Estimated by a model fitted to DFT

## Fm-3m Ac(111) on F-43m CdS(110)
surrogate r2SCAN+rVV10 results
remark: this method failed a lab check: work of separation
separation work: 1.78 J/m^2

## LaRh(010)/Ni(111) junction
surrogate r2SCAN+rVV10 results
separation work: 2.92 J/m^2

## ZrSi2(010)/NiSb2(010) junction
surrogate r2SCAN+rVV10 results
separation work: 2.15 J/m^2

## Ti(0001)/AlNbO4(110) junction
surrogate r2SCAN+rVV10 results
remark: this method failed a lab check: work of separation
separation work: 2.89 J/m^2

## Pt(001) on NaCl(110) (rock salt structure)
surrogate r2SCAN+rVV10 results
remark: this method failed a lab check: a work of adhesion's change between two substrates
ideal work of separation (W_sep): 0.73 J/m^2

## AgBr(100)/IrP3(100) junction
surrogate r2SCAN+rVV10 results
separation work: 0.78 J/m^2

## Na2S5(001)/ZrS3(001) junction
surrogate r2SCAN+rVV10 results
separation work: 0.27 J/m^2

## Al(111)/AgCoO2(0001) junction
surrogate r2SCAN+rVV10 results
remark: this method failed a lab check: work of separation
separation work: 2.29 J/m^2

## YNiSb(110)/TiO2(110) (P4_2/mnm) junction
surrogate r2SCAN+rVV10 results
separation work: 1.61 J/m^2

## Rh2O3(010)/CaMg2Sb2(10-11) junction
surrogate r2SCAN+rVV10 results
separation work: 1.76 J/m^2

## MgPd(110)/As2Se3(010) junction
surrogate r2SCAN+rVV10 results
remark: this method failed a lab check: work of separation
separation work: 1.04 J/m^2

## Bi(01-15)/ZnF2(100) junction
surrogate r2SCAN+rVV10 results
remark: this method failed a lab check: work of separation
separation work: 0.3 J/m^2

## BaAg5(10-10)/Cu2CdSiTe4(110) junction
surrogate r2SCAN+rVV10 results
remark: this method failed a lab check: work of separation
separation work: 1.19 J/m^2

## film of Ta(110) on LiNbO3(11−20)
surrogate r2SCAN+rVV10 results
remark: this method failed a lab check: a work of adhesion's change between two substrates
ideal work of separation (W_sep): 2.63 J/m^2

## P43212 SiO2(100) on Pnma TlAgTe(001)
surrogate r2SCAN+rVV10 results
separation work: 1.93 J/m^2

## Pt(100)/SrS2(001) junction
surrogate r2SCAN+rVV10 results
remark: this method failed a lab check: work of separation
separation work: 2.79 J/m^2

## PrHg(100)/ErAs(100) junction
surrogate r2SCAN+rVV10 results
separation work: 1.74 J/m^2

## CuAl2(101)/ZnSb(001) junction
surrogate r2SCAN+rVV10 results
remark: this method failed a lab check: work of separation
separation work: 1.32 J/m^2

## Sb2Te(0001)/YAg(110) junction
surrogate r2SCAN+rVV10 results
separation work: 1.74 J/m^2

## Ta5B6(111)/SrSe(100) junction
surrogate r2SCAN+rVV10 results
remark: this method failed a lab check: work of separation
separation work: 1.28 J/m^2

## film of K(110) on ZrSiO4(101)
surrogate r2SCAN+rVV10 results
remark: this method failed a lab check: a work of adhesion's change between two substrates
ideal work of separation (W_sep): 0.89 J/m^2

## t-HfO2(001)/Li3Sb(110) junction
surrogate r2SCAN+rVV10 results
separation work: 0.86 J/m^2

## ThSe(100)/Ni2Ge(100) junction
surrogate r2SCAN+rVV10 results
separation work: 2.24 J/m^2

## CuGaSe2(101)/ZnCN2(110) junction
surrogate r2SCAN+rVV10 results
separation work: 1.09 J/m^2

## Fm-3m PrH2(110) on Pnma IrSi(010)
surrogate r2SCAN+rVV10 results
separation work: 2.33 J/m^2

## ThGe(100)/TiRu(110) junction
surrogate r2SCAN+rVV10 results
separation work: 3.15 J/m^2

## film of Co(0001) on rutile-type GeO2(100)
surrogate r2SCAN+rVV10 results
remark: this method failed a lab check: a work of adhesion's change between two substrates
ideal work of separation (W_sep): 1.35 J/m^2

## ScRh3(100)/Ta2N(0001) junction
surrogate r2SCAN+rVV10 results
separation work: 6.61 J/m^2

## PdSb2(111)/Ga(100) junction
surrogate r2SCAN+rVV10 results
separation work: 2.12 J/m^2

## P42/mnm TaO2(110) on Fm-3m Pd(100)
surrogate r2SCAN+rVV10 results
separation work: 2.09 J/m^2

## P63/mmc Co(0001) on C2/m TaAs2(20-1)
surrogate r2SCAN+rVV10 results
separation work: 2.98 J/m^2

## TaP(101)/LaYO3(100) junction
surrogate r2SCAN+rVV10 results
remark: this method failed a lab check: work of separation
separation work: 2.1 J/m^2